MoN on BAs(110) by ML-DFT-r2SCAN -> interface energy -1.91 J/m²
(0001) Al1 Nb2 Zn3 surface (R-3m) by ML-DFT-r2SCAN -> adsorption energy of S by r2SCAN -2.71 eV
Ba3TiS5(001) [I4/mcm] on top of BaTiO3(11-20) [R3m] by ML-r²SCAN+rVV10 with HSE06 band edges -> valence offset (film less substrate) 2.57 eV
Ca3 Mg3 Sr1 (Cmmm) by ML-DFT-r2SCAN -> bulk modulus 22.1 GPa